Machine-learning estimates for real and hypothetical materials (not simulated directly).

Formula	Symmetry	Case	Theory	Result
CoRuF6	R-3	-	ML-r²SCAN+U shifted to the HSE06 gap	onset of direct absorption at 1 per μm 2.49 eV
YAgSn	F4̄3m, #216	300 K	ML-r²SCAN	lattice thermal conductivity in 100 nm grains 3.40 W/(m K)
Sn3GePdO10	Pnc2	-	ML-r²SCAN	gap slope with pressure 36 meV/GPa
AgCuZnF₆	P3̄1c, #163	-	ML-r²SCAN+U shifted to the HSE06 gap	direct absorption at 589 nm 38.5 per μm
Ta4In2N	I41/amd	-	ML-r²SCAN	cohesive energy 6.19 eV/atom
orthorhombic perovskite KCaF₃	-	-	ML-r²SCAN	widest phonon gap 35 cm-1
Pd₃Zn₁₀	I4̄2m, #121	-	ML-r²SCAN	density 8.79 g/cm³
Rh₂PdB	Cmcm, #63	-	ML-r²SCAN	transverse sound speed 2.52 km/s
Mo₂PbO₆	P4₂/mnm, #136	-	ML-r²SCAN	size of the spin polarisation at Fermi level 27.5 %
Ca₂ZrB₂O₇	P4̄2₁m, #113	-	ML-r²SCAN	size of hydrostatic d 0.00 pC/N
In₁₂Mn₆O₂₃	P1̄, #2	-	ML-r²SCAN+U	elastic constant (C66) 52.8 GPa
YGaAg₂TeSe₅	P2, #3	-	ML-r²SCAN+rVV10 shifted to the HSE06 gap	onset of direct absorption at 10 per μm 1.93 eV